Values estimated by a neural network for possibly hypothetical materials (not simulated directly).

Li3AuS2 (space group Ibam) | ML-r2SCAN+rVV10 and r2SCAN | highest polar longitudinal optical phonon frequency: 440 cm⁻¹
radium carbonate (space group R-3m) | ML-r2SCAN+rVV10 and r2SCAN | highest polar longitudinal optical phonon frequency: 1541 cm⁻¹
CaMnH9 (space group Cmcm) | ML-r2SCAN | highest polar longitudinal optical phonon frequency: 2231 cm⁻¹
CoTeO4 (space group Cmcm) | ML-r2SCAN+U and HSE06 | highest polar longitudinal optical phonon frequency: 835 cm⁻¹
Na5Ti6InTe2O22 (space group P-1) | ML-r2SCAN | highest polar longitudinal optical phonon frequency: 867 cm⁻¹
Ba4La2RuSbO12 (space group C2/m) | ML-r2SCAN and HSE06 | highest polar longitudinal optical phonon frequency: 721 cm⁻¹
Sr9Ca3Sc8Ti4O36 (space group Cm) | ML-r2SCAN+U and PBEsol+U | highest polar longitudinal optical phonon frequency: 832 cm⁻¹
cesium strontium chloride (space group Pnma) | ML-r2SCAN and r2SCAN+rVV10 | highest polar longitudinal optical phonon frequency: 260 cm⁻¹
lanthanum chromium borate (space group R32) | ML-r2SCAN+U and HSE06 | highest polar longitudinal optical phonon frequency: 1437 cm⁻¹
Ca8Al7InGe8Te4 (space group P-1) | ML-r2SCAN | highest polar longitudinal optical phonon frequency: 358 cm⁻¹
Al2Zn2CdAs2S10 (space group Cc) | ML-r2SCAN and r2SCAN+rVV10 | highest polar longitudinal optical phonon frequency: 515 cm⁻¹
SrZr(BO3)2 (space group R-3) | ML-r2SCAN | highest polar longitudinal optical phonon frequency: 1373 cm⁻¹
KHP3O2 (space group P21/c) | ML-r2SCAN | highest polar longitudinal optical phonon frequency: 2433 cm⁻¹
Hf3SiGe4O16 (space group C2) | ML-r2SCAN | highest polar longitudinal optical phonon frequency: 997 cm⁻¹
Be(SeH)2 (space group P-3m1) | ML-r2SCAN and r2SCAN+rVV10 | highest polar longitudinal optical phonon frequency: 2577 cm⁻¹
CaBPO5 (space group P3121) | ML-r2SCAN | highest polar longitudinal optical phonon frequency: 1279 cm⁻¹
Mg3V2O5 (space group Immm) | ML-r2SCAN+U and HSE06 | highest polar longitudinal optical phonon frequency: 698 cm⁻¹
MgGaAsS (space group R3m) | ML-r2SCAN | highest polar longitudinal optical phonon frequency: 395 cm⁻¹
Cs2Te3O4 (space group Ama2) | ML-r2SCAN and r2SCAN+rVV10 | highest polar longitudinal optical phonon frequency: 715 cm⁻¹
K2Zn3S4 (space group Ibam) | ML-r2SCAN | highest polar longitudinal optical phonon frequency: 348 cm⁻¹
Sr3Ge6O9N4 (space group P3) | ML-r2SCAN | highest polar longitudinal optical phonon frequency: 944 cm⁻¹
RbAuSe3 (space group C2/c) | ML-r2SCAN and r2SCAN+rVV10 | highest polar longitudinal optical phonon frequency: 249 cm⁻¹
SiH (space group P-3m1) | ML-r2SCAN and r2SCAN+rVV10 | highest polar longitudinal optical phonon frequency: 2162 cm⁻¹
Ag2GeSe2O (space group Cmc21) | ML-r2SCAN+rVV10 and r2SCAN | highest polar longitudinal optical phonon frequency: 684 cm⁻¹
SnP3O9 (space group P312) | ML-r2SCAN+rVV10 and r2SCAN | highest polar longitudinal optical phonon frequency: 1351 cm⁻¹
CaTiTeO6 (space group P-31c) | ML-r2SCAN | highest polar longitudinal optical phonon frequency: 745 cm⁻¹
AgC4NH3I (space group P-1) | ML-r2SCAN+rVV10 and r2SCAN | highest polar longitudinal optical phonon frequency: 3167 cm⁻¹
CaMgSn2Se2O2 (space group P43212) | ML-r2SCAN and HSE06 | highest polar longitudinal optical phonon frequency: 572 cm⁻¹
digallium pentatelluride (space group I4/m) | ML-r2SCAN and r2SCAN+rVV10 | highest polar longitudinal optical phonon frequency: 225 cm⁻¹
Ba5Er2Al2ZrO13 (space group P6_3/mmc) | ML-r2SCAN | highest polar longitudinal optical phonon frequency: 906 cm⁻¹
Cd4Te3S (space group P-43m) | ML-r2SCAN+rVV10 and r2SCAN | highest polar longitudinal optical phonon frequency: 262 cm⁻¹
InSe3 (space group P2_1/m) | ML-r2SCAN+rVV10 and r2SCAN | highest polar longitudinal optical phonon frequency: 266 cm⁻¹